Machine-learning estimates, not calculations

Q: What does ML-r²SCAN+rVV10 give for orthorhombic GeS(100) grown on cubic C(111)?
A: The separation work is 2.71 J/m².

Task: estimate the ML-r²SCAN+rVV10 result for kagome CoSn(0001) grown on orthorhombic ZrSi(001).
Answer: separation work 3.56 J/m²

Task: estimate the ML-r²SCAN+rVV10 result for hexagonal Sr(10-10) grown on c-BN(100) (remark: this method failed a lab check: work of separation).
Answer: separation work 2.83 J/m²

Task: estimate the ML-r²SCAN+rVV10 result for hexagonal Nb3Se4(11-20) grown on fcc Pb(111).
Answer: separation work 0.74 J/m²

Q: What does ML-r²SCAN+rVV10 give for I4/mmm TiGa3(112) on Pbca HfO2(010) (remark: this method failed a lab check: work of separation)?
A: The separation work is 1.86 J/m².

Task: estimate the ML-r²SCAN+rVV10 result for cubic HoTl(110) grown on tetragonal Hf3Si2(100).
Answer: separation work 2.71 J/m²

Task: estimate the ML-r²SCAN+rVV10 result for bcc Ta(110) grown on hexagonal AcCl3(10-10) (remark: this method failed a lab check: work of separation).
Answer: separation work 0.72 J/m²

Q: What does ML-r²SCAN+rVV10 give for cubic ScN(100) grown on orthorhombic BaCl2(100)?
A: The separation work is 0.37 J/m².